| Formula | Space group | Method | Result |
|---|---|---|---|
| Ca2Pd3PtSi4 | P-4m2, tetragonal | ML-r2SCAN | bulk modulus B 120 GPa |
| SrPb3S4 | I4/mmm, tetragonal | ML-r²SCAN+rVV10 | in-plane (ab) hole effective mass 0.157 m0 |
| C8H18Cl2N6O4Pt | P-1 | ML-r²SCAN+rVV10 | volume 9.84 Å3/atom |
| PdGd2Cl8 | P2_1/c, monoclinic | ML-r²SCAN+rVV10 | energy separation to the next conduction band 0.04 eV |